{"formula": "NaCl2", "sg": "Pnna", "xc": "ML-r2SCAN+rVV10", "Debye temp. [K]": 219}
{"formula": "hexagonal SnCuEr", "sg": "P6_3mc, #186", "xc": "ML-DFT (r2SCAN)", "Debye temp. [K]": 304}
{"formula": "hexagonal Ta2ScB6", "sg": "P6/mmm, #191", "xc": "ML-DFT (r2SCAN)", "Debye temp. [K]": 788}
{"formula": "hexagonal Pt3Se2", "sg": "P-62m, #189", "xc": "ML-DFT (r2SCAN)", "Debye temp. [K]": 235}
{"formula": "hexagonal ordered FeSe1.5S0.5", "sg": "P-6m2, #187", "xc": "ML-r2SCAN+rVV10", "Debye temp. [K]": 420}
{"formula": "rhombohedral P2TeS6", "sg": "R3, #146", "xc": "ML-r2SCAN+rVV10", "Debye temp. [K]": 226}
{"formula": "cubic Th3PS", "sg": "Pm-3m, #221", "xc": "ML-r2SCAN+rVV10", "Debye temp. [K]": 244}
{"formula": "tetragonal Mg2Ag2Sc", "sg": "I4/mmm, #139", "xc": "ML-DFT (r2SCAN)", "Debye temp. [K]": 285}
{"formula": "hexagonal Y4Al7Ge21Au12", "sg": "P-6m2, #187", "xc": "ML-DFT (r2SCAN)", "Debye temp. [K]": 239}
{"formula": "Y4ZnSeO2", "sg": "P2/m", "xc": "ML-DFT (r2SCAN)", "Debye temp. [K]": 366}
{"formula": "trigonal AlInBeSiS6", "sg": "P3_1, #144", "xc": "ML-DFT (r2SCAN)", "Debye temp. [K]": 345}
{"formula": "orthorhombic PdPuS3", "sg": "Pnma, #62", "xc": "ML-r2SCAN+rVV10", "Debye temp. [K]": 251}